ML estimates for possibly hypothetical materials (not simulated directly):

[ML-r2SCAN+rVV10] a-(SiO2)0.913(Al2O3)0.071(B2O3)0.016 (remark: a learned potential made the glass): average coordination number of the cations = 3.97
[ML-r2SCAN+rVV10] a-(Sc2O3)0.771(Nb2O5)0.133(TiO2)0.095 (remark: a learned potential made the glass): average coordination number of the cations = 5.98
[ML-r2SCAN+rVV10] a-Ta0.95Si0.05O1.186N0.859 (remark: a learned potential made the glass): average coordination number of the cations = 5.34
[ML-r2SCAN+rVV10] amorphous Ta65B28Si7 oxide (remark: a learned potential made the glass): average coordination number of the cations = 4.84
[ML-r2SCAN+rVV10] a-Lu0.82Ba0.18O0.421N0.659 (remark: a learned potential made the glass): average coordination number of the cations = 5.12
[ML-r2SCAN+rVV10] a-Si0.68Ti0.16Y0.08B0.08O0.805N0.743 (remark: a learned potential made the glass): average coordination number of the cations = 4.25
[ML-r2SCAN+rVV10] amorphous Sn76Al14In10 oxide (remark: a learned potential made the glass): average coordination number of the cations = 5.74
[ML-r2SCAN+rVV10] amorphous 55.6ZnO·23.6Ga2O3·15.3In2O3·5.6SiO2 (remark: a learned potential made the glass): average coordination number of the cations = 4.60
[ML-r2SCAN+rVV10] a-(MgO)0.883(TiO2)0.102(Al2O3)0.015 (remark: a learned potential made the glass): average coordination number of the cations = 4.82
[ML-r2SCAN+rVV10] amorphous Si79Ca14B7 oxide (remark: a learned potential made the glass): average coordination number of the cations = 4.16
[ML-r2SCAN+rVV10] amorphous Ti56Si23Hf21 oxide (remark: a learned potential made the glass): average coordination number of the cations = 5.29
[ML-r2SCAN+rVV10] amorphous Si59Al32P9 oxide (remark: a learned potential made the glass): average coordination number of the cations = 4.05
[ML-r2SCAN+rVV10] amorphous 37SiO2·36BaO·27TiO2 (remark: a learned potential made the glass): average coordination number of the cations = 5.67
[ML-r2SCAN+rVV10] a-Si0.42Al0.23Zr0.23B0.12O1.217N0.406 (remark: a learned potential made the glass): average coordination number of the cations = 4.40
[ML-r2SCAN+rVV10] amorphous Ge76Zn13Ta11 oxide (remark: a learned potential made the glass): average coordination number of the cations = 4.30
[ML-r2SCAN+rVV10] a-(TiO2)0.864(La2O3)0.136 (remark: a learned potential made the glass): average coordination number of the cations = 6.18
[ML-r2SCAN+rVV10] amorphous Pd42Zr36Nb22 oxide (remark: a learned potential made the glass): average coordination number of the cations = 5.55
[ML-r2SCAN+rVV10] amorphous Zn55Sn38Ge7 oxide (remark: a learned potential made the glass): average coordination number of the cations = 4.96
[ML-r2SCAN+rVV10] amorphous Si69Co31 oxynitride with 29% N (remark: a learned potential made the glass): average coordination number of the cations = 4.14
[ML-r2SCAN+rVV10] amorphous Si51Al41P8 oxide (remark: a learned potential made the glass): average coordination number of the cations = 4.09
[ML-r2SCAN+rVV10] amorphous B53Si47 oxynitride with 31% N (remark: a learned potential made the glass): average coordination number of the cations = 3.44
[ML-r2SCAN+rVV10] amorphous 35.1La2O3·54.1SiO2·10.8BaO (remark: a learned potential made the glass): average coordination number of the cations = 5.97
[ML-r2SCAN+rVV10] amorphous Hf37Al32Ta31 oxide (remark: a learned potential made the glass): average coordination number of the cations = 5.65
[ML-r2SCAN+rVV10] amorphous B62Ti31Ta7 oxide (remark: a learned potential made the glass): average coordination number of the cations = 3.96
[ML-r2SCAN+rVV10] a-(CaO)0.895(B2O3)0.105 (remark: a learned potential made the glass): average coordination number of the cations = 5.21
[ML-r2SCAN+rVV10] amorphous 61.7HfO2·14.3Ga2O3·24SnO2 (remark: a learned potential made the glass): average coordination number of the cations = 5.87
[ML-r2SCAN+rVV10] amorphous W80Y20 oxide (remark: a learned potential made the glass): average coordination number of the cations = 5.39
[ML-r2SCAN+rVV10] amorphous Mg46Si29K14Zn11 oxide (remark: a learned potential made the glass): average coordination number of the cations = 4.78
[ML-r2SCAN+rVV10] a-(Nb2O5)0.91(Al2O3)0.09 (remark: a learned potential made the glass): average coordination number of the cations = 5.41
[ML-r2SCAN+rVV10] a-(Ga2O3)0.639(ZnO)0.213(SnO2)0.148 (remark: a learned potential made the glass): average coordination number of the cations = 4.69
[ML-r2SCAN+rVV10] amorphous 64.3In2O3·14.3B2O3·21.4ZnO (remark: a learned potential made the glass): average coordination number of the cations = 5.18
[ML-r2SCAN+rVV10] a-Ti0.47Si0.42La0.11O1.615N0.22 (remark: a learned potential made the glass): average coordination number of the cations = 4.97